# Neural-network predictions for known or invented materials

* Mg₃ZnO₄ (C2/m, #12), O self-interstitial (Oᵢ): ML-r2SCAN with HSE06 band edges (remark: further charges may be stable) acceptor ionization energy (0/-1) 3.4 eV
* RbNiO₂ (C2/m, #12), Ni self-interstitial (Niᵢ): ML-HSE06 (remark: further charges may be stable) acceptor ionization energy (0/-1) 2.7 eV
* AgNiSbS3 (P212121), Sn on Sb's site: ML-HSE06 (remark: further charges may be stable) acceptor ionization energy (0/-1) 0.6 eV
* Ge₃SiO₈ (P2₁/c, #14), O self-interstitial (Oᵢ): ML-r2SCAN with HSE06 band edges (remark: further charges may be stable) acceptor ionization energy (0/-1) 3.3 eV
* KPO₃NH₃ (P2₁/c, #14), missing N atom (v_N): ML-DD-RSH-CAM (remark: further charges may be stable) acceptor ionization energy (0/-1) 6.0 eV
* Bi₆ZnO₇(PO₄)₂ (C2, #5), N at the O position (N_O): ML-r2SCAN with HSE06 band edges (remark: further charges may be stable) acceptor ionization energy (0/-1) 1.4 eV
* CaAl₂O₄-II, Li at the Ca position (Li_Ca): ML-r2SCAN with HSE06 band edges (remark: further charges may be stable) acceptor ionization energy (0/-1) 1.7 eV
* MgBe₃Te₄ (Amm2, #38), Be-on-Te antisite (Be_Te): ML-r2SCAN+rVV10 with HSE06 band edges (remark: further charges may be stable) acceptor ionization energy (0/-1) 1.6 eV
* Ba₃Ca₂Cu₂As₄ (P3̄m1, #164), Cu-on-Ca antisite (Cu_Ca): ML-r2SCAN with HSE06 band edges (remark: further charges may be stable) acceptor ionization energy (0/-1) 0.0 eV
* Ga2TiO5 (Pnma), Ga vacancy: ML-r2SCAN with HSE06 band edges (remark: further charges may be stable) acceptor ionization energy (0/-1) 1.8 eV
* Mg₃CdIn₄Ga₁₂As₁₆Se₄ (P2, #3), As-on-Se antisite (As_Se): ML-HSE06 (remark: further charges may be stable) acceptor ionization energy (0/-1) 0.1 eV
* Cu₂ZrO₄ (Fddd, #70), H interstitial (Hᵢ): ML-DD-RSH-CAM (remark: further charges may be stable) acceptor ionization energy (0/-1) 3.8 eV
* Ag₂HfF₆ (P6̄2m, #189), O at the F position (O_F): ML-DD-RSH-CAM (remark: further charges may be stable) acceptor ionization energy (0/-1) 3.9 eV
* Dy₃SbO₃ (C2/m, #12), Dy-on-Sb antisite (Dy_Sb): ML-r2SCAN with HSE06 band edges (remark: further charges may be stable; 4f levels left out) acceptor ionization energy (0/-1) 0.4 eV
* SrLaInO₄ (Pca2₁, #29), Cr at the In position (Cr_In): ML-r2SCAN with HSE06 band edges (remark: further charges may be stable) acceptor ionization energy (0/-1) 4.0 eV
* Ge₂SeS₃ (Cm, #8), Ni at the Ge position (Ni_Ge): ML-HSE06 (remark: further charges may be stable) acceptor ionization energy (0/-1) 1.0 eV
* Mg₂CaTe₂S (Cmc2₁, #36), missing S atom (v_S): ML-r2SCAN with HSE06 band edges (remark: further charges may be stable) acceptor ionization energy (0/-1) 3.2 eV
* PtAu2MoO6 (Cmc21), Au vacancy: ML-r2SCAN with HSE06 band edges (remark: further charges may be stable) acceptor ionization energy (0/-1) 0.3 eV
* orthorhombic AgInS₂, Ni at the In position (Ni_In): ML-HSE06 (remark: further charges may be stable) acceptor ionization energy (0/-1) 0.4 eV
* Ca6Bi2AsP (P21/c), Li on Ca's site: ML-DD-RSH-CAM (remark: further charges may be stable) acceptor ionization energy (0/-1) 0.2 eV
* PtGeSe (Pca2₁, #29), Sb at the Se position (Sb_Se): ML-HSE06 (remark: further charges may be stable) acceptor ionization energy (0/-1) 0.0 eV
* Ga₄TiO₈ (C2/m, #12), Ga-on-Ti antisite (Ga_Ti): ML-r2SCAN with HSE06 band edges (remark: further charges may be stable) acceptor ionization energy (0/-1) 1.2 eV
* Sr₄Ta₂O₉ (P6₃/m, #176), vanadium at the Ta position: ML-r2SCAN with HSE06 band edges (remark: further charges may be stable) acceptor ionization energy (0/-1) 3.9 eV
* In₃AsO₄ (P6₃, #173), Mg at the In position (Mg_In): ML-r2SCAN with HSE06 band edges (remark: further charges may be stable) acceptor ionization energy (0/-1) 0.6 eV
* PbSi23 (P3m1), N on Si's site: ML-r2SCAN with HSE06 band edges (remark: further charges may be stable) acceptor ionization energy (0/-1) 0.6 eV
* SiAsSe (P1̄, #2), Si-on-As antisite (Si_As): ML-r2SCAN with HSE06 band edges (remark: further charges may be stable) acceptor ionization energy (0/-1) 1.0 eV
* Ba₇Sr₂Al₆O₁₈ (Pnnm, #58), Ba self-interstitial (Baᵢ): ML-HSE06 (remark: further charges may be stable) acceptor ionization energy (0/-1) 5.0 eV
* CdTe (P1, #1), N at the Te position (N_Te): ML-HSE06 (remark: further charges may be stable) acceptor ionization energy (0/-1) 0.1 eV
* In2GeSe (I-42d), Al on Ge's site: ML-HSE06 (remark: further charges may be stable) acceptor ionization energy (0/-1) 0.1 eV
* Si₂(HfN₂)N₂ (Aea2, #41), N-on-Si antisite (N_Si): ML-r2SCAN with HSE06 band edges (remark: further charges may be stable) acceptor ionization energy (0/-1) 2.3 eV
* Pb₃GeO₅ (P2₁, #4), Al at the Pb position (Al_Pb): ML-DD-RSH-CAM (remark: further charges may be stable) acceptor ionization energy (0/-1) 3.6 eV
* KH₂I₂NO₉ (P1, #1), Cl at the O position (Cl_O): ML-HSE06 (remark: further charges may be stable) acceptor ionization energy (0/-1) 2.6 eV